Machine-learning estimates, not calculations

crystal, space group, system, theory, result
zincblende Si0.5Ge0.5, -, "S-vacancy pair (SGe–VSi), ordered alloy phase", ML-predicted hybrid DFT (HSE06), "E_b (S_Ge^0 + V_Si^-1 -> (S_Ge–V_Si)^-1, positive means attraction) 2.7 eV"
4H-SiC, -, F-Te pair (FC–TeC), ML-hybrid DFT (HSE06), "E_b (F_C^+1 + Te_C^+2 -> (F_C–Te_C)^+3, positive means attraction) 0.58 eV"
beta-Si3N4, -, Ti-Mn pair (Ti_Si–Mn_i), ML-hybrid DFT (HSE06), "E_b (Ti_Si^-1 + Mn_i^-1 -> (Ti_Si–Mn_i)^-2, positive means attraction) 0.61 eV"
alpha-GaN, -, complex formed by interstitial N and vanadium at an interstitial site, estimated hybrid DFT (HSE06), "E_b (N_i^0 + vanadium_i^+2 -> (N_i–vanadium_i)^+2, positive means attraction) 2.23 eV"
diamond-cubic Ge, Fd-3m, Be on Ge's site next to a vacancy of Ge, estimated hybrid DFT (HSE06), "E_b (Be_Ge^-2 + V_Ge^-1 -> (Be_Ge–V_Ge)^-3, positive means attraction) 0.01 eV"
wurtzite ZnO, P63mc, S-Be pair (S_O–Be_i), surrogate hybrid DFT (HSE06), "E_b (neutral defects, positive means attraction) 0.01 eV"
monoclinic ordered Hf0.5Zr0.5O2, Pc, "F-Na pair (FO–NaZr), ordered alloy phase", surrogate hybrid DFT (HSE06), "E_b (F_O^+1 + Na_Zr^0 -> (F_O–Na_Zr)^+1, positive means attraction) 0.7 eV"
monoclinic HfO2, P21/c, Se on O's site next to Ta on Hf's site, surrogate hybrid DFT (HSE06), "E_b (Se_O^+2 + Ta_Hf^+1 -> (Se_O–Ta_Hf)^+3, positive means attraction) -0.33 eV"